Values estimated by a neural network for real and hypothetical materials (not simulated directly)

[ML-r2SCAN with HSE06 band edges] HfGa3 on F-terminated diamond(111) (remark: this method failed a lab check): Ec − EF at the interface = 0.49 eV
[ML-r2SCAN with HSE06 band edges] CuAl on GaSb(110) (remark: this method failed a lab check): Ec − EF at the interface = 0.31 eV
[ML-r2SCAN with HSE06 band edges] Be contact to α-Ga2O3 (11-20) (remark: this method failed a lab check): Ec − EF at the interface = -0.21 eV
[ML-r2SCAN with HSE06 band edges] AuAl2 contact to β-Ga2O3 (001) (remark: this method failed a lab check): Ec − EF at the interface = -0.01 eV
[ML-r2SCAN with HSE06 band edges] Ni3Sb contact to AlN (000-1) (remark: this method failed a lab check): Ec − EF at the interface = 3.32 eV
[ML-r2SCAN with HSE06 band edges] VRh3 contact to ZnO (0001) (remark: this method failed a lab check): Ec − EF at the interface = -0.41 eV
[ML-r2SCAN with HSE06 band edges] ScGa contact to Ge (111) (remark: this method failed a lab check): Ec − EF at the interface = 0.41 eV
[ML-r2SCAN with HSE06 band edges] Nb3Pt on SiGe(001) (remark: this method failed a lab check): Ec − EF at the interface = 0.57 eV
[ML-r2SCAN with HSE06 band edges] CoSn2 contact to Ga2AsSb (001) (remark: this method failed a lab check): Ec − EF at the interface = 0.19 eV
[ML-r2SCAN with HSE06 band edges] ZrZn contact to SiGe (110) (remark: this method failed a lab check): Ec − EF at the interface = 0.53 eV
[ML-r2SCAN with HSE06 band edges] IrSn contact to O-terminated diamond (100) (remark: this method failed a lab check): Ec − EF at the interface = 3.18 eV
[ML-r2SCAN with HSE06 band edges] HfGe contact to GaN (000-1) (remark: this method failed a lab check): Ec − EF at the interface = 0.67 eV